Estimates, from a fitted model

Columns: ML-estimated Debye temperature [K]; ML-estimated linear thermal expansion coefficient [10⁻⁶ K⁻¹]; ML-estimated formation enthalpy [eV/atom]
Nb4.77Te2.8O1.2 256, 10.7, -0.90
InPd5Ga 293, 13.5, -0.55
TeS3 175, 27.1, 0.00
Fe2AgSe3 184, 12.4, -0.32
EuZrPd2 172, 14.6, -0.72
Nd0.75Gd0.25 159, 12.4, -0.06
W5Si0.7Sn0.3B2 406, 6.7, -0.22
La0.72Sr0.28Pd3P 239, 13.5, -0.96
Sc0.4Mg0.6 389, 16.6, -0.12
KNi4Cl12 202, 27.0, -1.03
TiRe2 328, 6.2, -0.32
In0.96Sb0.05Ho0.495Ni0.495 263, 14.3, -0.54
Sr2Cu3P2O2 298, 15.7, -1.39
Au0.3Pd0.7Se2 (No. 164) 198, 7.9, -0.21
Dy2Pd3Sn 238, 13.6, -0.94
GeRh3 343, 10.7, -0.36
B2.4Mo5P0.6 504, 7.5, -0.40
LaNi2Sn5 263, 14.4, -0.48
Cr1.92Fe0.08GeC 487, 11.4, -0.14
Tl3AgSe13 149, 18.5, -0.10
LaIr2Sn2 208, 10.5, -0.69
CeNi4Os 314, 9.4, -0.26
TiCoGe3 374, 12.2, -0.40
Zn0.58LiGa0.42 344, 28.5, -0.26
Zr2AlN 537, 7.8, -1.22
ErBi2 155, 14.8, -0.61
Ni1.98Mg0.02PbO4 (No. 55) 362, 9.8, -1.17
V0.24Ni0.76 478, 11.3, -0.16
Sc0.1Ti0.9Ni2Sn (No. 225) 302, 13.0, -0.49
Li2V2Bi2Se 204, 19.2, -0.52
Mn2In3Ag7Ge2Pt2 182, 18.8, -0.17
Fe2Pd5Rh 325, 12.7, -0.14